## Ba2Ti3AlGe2C2 (space group P4mm)
ML-DFT (r2SCAN) results
highest plasma frequency: 2.90 eV

## I4mm Pb2ZrTiO6(110) [perovskite (100)] on F-43m HfPdSn(100)
ML-r2SCAN+rVV10 results
interface dipole: -1.13 eV

## BaZn2Au3 (space group P6/mmm)
ML-DFT (r2SCAN) results
net magnetic moment: 0.000 μB per atom

## InYN2 (space group I-42d)
ML-DFT (r2SCAN) results
electron mass (in the ab plane): 0.283 m_e

## Y3Au4Al2Ga2 (space group P-3m1)
ML-DFT (r2SCAN) results
formation energy with spin-orbit coupling: -0.81 eV/atom

## BaCa2LaIn4 (space group R-3m)
ML-DFT (r2SCAN) results
hydrostatic bulk modulus: 35 GPa

## Cs2Se3 (space group Cmc2_1)
ML-r2SCAN+rVV10 and r2SCAN results
largest clamped film e31f: 0.185 C/m²

## Nb3RuSe6 (space group P6_322)
ML-DFT (r2SCAN) results
highest plasma frequency: 1.77 eV

## HfRu2Ta (space group Fm-3m)
ML-DFT (r2SCAN) results
permittivity at 633 nm (ε1): 12.4

## Au2In2Pt3Rh2Te5 (space group Cm)
ML-r2SCAN+rVV10 results
vibrational free energy (100 K): 14.1 meV/atom

## C16H15BrN4O2 (space group P-1)
ML-r2SCAN+rVV10 shifted to the HSE06 gap results
onset of direct absorption at 10 per μm: 3.50 eV

## CdIn2Te4 (space group I-4)
ML-r2SCAN+rVV10 results
widest phonon gap: 14 cm-1

## Al2Cl4I4KTl (space group P-1)
ML-DFT (r2SCAN) results
r2SCAN gap without the coupling: 4.27 eV

## Ga3PSr2Te12Y14 (space group P-43m)
ML-r2SCAN+rVV10 results
reflectance (633 nm): 29.5 %

## CoLa6O12 (space group R-3)
ML-r2SCAN+rVV10 results
hole mass (in the ab plane): 5.5 m_e

## Sr2YGa11O20 (space group Cm)
ML-r2SCAN with spin–orbit coupling results
conduction spin splitting: 0.0 meV

## Ca2LaNb3CuO12 (space group P21)
ML-DFT (r2SCAN) results
highest longitudinal phonon frequency at gamma: 847 cm-1

## Ag4Ga4Sr3 (space group Immm)
ML-DFT (r2SCAN) results
wavelength (dip in reflectance): 511 nm

## BrCu2H3O3 (space group P2_1/m), at 300 K
ML-r2SCAN+rVV10 results
four phonon percent of heat carrying phonons scattering: 16.7

## S9H16B9CoP2 (space group P-1)
ML-r2SCAN with spin–orbit coupling results
conduction spin splitting coefficient α: 0.0000 eV Å

## LaMn2Si (space group R3m)
ML-DFT (r2SCAN) results
highest plasma frequency: 1.67 eV

## Al2CuO14P4 (space group P2_1/c)
ML-r2SCAN+U results
predicted gap slope with log volume: -0.79 eV

## AgCu2IrSr2V4 (space group P3m1)
ML-DFT (r2SCAN) results
wavelength (dip in reflectance): 507 nm

## NiPa (space group Cmcm)
ML-DFT (r2SCAN) results
Poisson ratio: 0.406

## SiO2(101) (P4_12_12) on a ScAl3C3(10-14) substrate, lattice match 2
ML-r2SCAN+rVV10 with HSE06 band edges results
conduction offset (film less substrate): 2.42 eV

## Ba2Ge3S2Se6 (space group P2_1), at 300 K
ML-r2SCAN+rVV10 results
frequency below which heat is carried (50%): 23.1 cm-1

## TiRuSi (space group Ima2)
ML-DFT (r2SCAN) results
predicted band gap with spin-orbit coupling: 0.00 eV

## Ca8Al4Zn3Ir (space group Pnma)
ML-r2SCAN+rVV10 results
density: 3.37 g/cm³

## Mo2Si3Sn (space group P1)
ML-DFT (r2SCAN) results
cohesive energy: 5.01 eV/atom

## In5TiZr6 (space group P4/m)
ML-DFT (r2SCAN) results
interband ε2 (5 eV): 10.1

## ClGeO4P (space group P1)
ML-r2SCAN+U and HSE06 results
highest polar longitudinal frequency: 1230 cm-1

## CuN2O6 (space group R-3c)
ML-hybrid DFT (HSE06) results
reflectance below the gap: 0.0657